Surrogate-model predictions

Silicon hopping between interstitial positions in Al2O3 (R-3c) (corundum, charge state +2) was studied in ML-r2SCAN, where its migration barrier equals 2.63 eV.
Carbon hopping between interstitial positions in BeO (P6_3mc) (wurtzite, charge state +2) was studied in ML-r2SCAN, where its migration barrier equals 2.02 eV.
Within ML-r2SCAN, migration of the Li_{Ta}–V_{Ta} pair in TaN (P-6m2) (WC-type) is found to have a migration barrier of 3.2 eV.
Within ML-r2SCAN, iron hopping between interstitial positions in ordered Hf0.5Zr0.5O2 (Pc) (ordered ferroelectric, charge state 0) is found to have a migration barrier of 1.54 eV.
Migration of the Cl_{C}–V_{C} pair in SiC (P6_3mc) (4H, charge state -2) was studied in ML-predicted r2SCAN, where its migration barrier equals 3.71 eV.
Within ML-r2SCAN, migration of the Co_{Au}–V_{Au} pair in Au (Fm-3m) (fcc) is found to have a migration barrier of 0.62 eV.
Migration of the Ti_{Zn}–V_{Zn} pair in ZnS (F-43m) (zinc-blende, charge state -2) was studied in ML-estimated HSE06, where its migration barrier equals 1.54 eV.
Within ML-HSE06, sodium hopping between interstitial positions in ZrO2 (P4_2/nmc) (tetragonal, charge state +1) is found to have a migration barrier of 1.48 eV.
Within surrogate r2SCAN, oxygen hopping between interstitial positions in AlAs (F-43m) (zinc-blende, charge state -2) is found to have a migration barrier of 2.07 eV.
Within estimated r2SCAN, antimony hopping between interstitial positions in CaF2 (Fm-3m) (fluorite-type, charge state +3) is found to have a migration barrier of 2.08 eV.
Manganese hopping between interstitial positions in Si3N4 (P6_3/m) (β-phase, charge state +1) was studied in estimated r2SCAN, where its migration barrier equals 0.24 eV.
Beryllium hopping between interstitial positions in WSe2 (P6_3/mmc) (bulk 2H, charge state 0) was studied in ML-r2SCAN, where its migration barrier equals 1.11 eV.
Within surrogate HSE06, manganese hopping between interstitial positions in GaSb (F-43m) (zinc-blende, charge state +1) is found to have a migration barrier of 0.43 eV.
Nb migration by the vacancy mechanism in BN (F-43m) (zinc-blende, on B's site, paired with a vacancy of B, charge -1) was studied in ML-r2SCAN, where its migration barrier equals 3.86 eV.
Pt migration by the interstitial mechanism in Ga2O3 (C2/m) (β-phase, charge +4) was studied in ML-HSE06, where its migration barrier equals 1.62 eV.
Migration of the Ag_{C}–V_{C} pair in C (Fd-3m) (diamond-cubic, charge state +2) was studied in surrogate HSE06, where its migration barrier equals 8.61 eV.
Within ML-predicted HSE06, hydrogen hopping between interstitial positions in GeO2 (P3_121) (α-quartz, charge state -1) is found to have a migration barrier of 0.59 eV.
Migration of the As_{O}–V_{O} pair in Y3Al5O12 (Ia-3d) (garnet, charge state -1) was studied in estimated r2SCAN, where its migration barrier equals 3.41 eV.
Within ML-predicted r2SCAN, tantalum hopping between interstitial positions in CdTe (F-43m) (zinc-blende, charge state +1) is found to have a migration barrier of 1.05 eV.
Within ML-estimated HSE06, Mn migration by the interstitial mechanism in TiO2 (P42/mnm) (rutile, charge +3) is found to have a migration barrier of 1.04 eV.
Cr migration by the interstitial mechanism in YOF (R-3m) (rhombohedral, charge 0) was studied in estimated r2SCAN, where its migration barrier equals 1.88 eV.
Boron hopping between interstitial positions in Si2N2O (Cmc2_1) (orthorhombic, charge state +1) was studied in estimated r2SCAN, where its migration barrier equals 1.52 eV.
Pt migration by the interstitial mechanism in Sc2O3 (Ia-3) (bixbyite, charge +2) was studied in ML-r2SCAN, where its migration barrier equals 1.78 eV.
Within ML-r2SCAN, migration of the Sc_{Zn}–V_{Zn} pair in ZnTe (F-43m) (zinc-blende, charge state -1) is found to have a migration barrier of 1.41 eV.